Machine-learning estimates, not calculations

At the ML-predicted r2SCAN+rVV10 level, the cubic La(111)/Nb3Au(111) interface shows a work of separation of 3 J/m².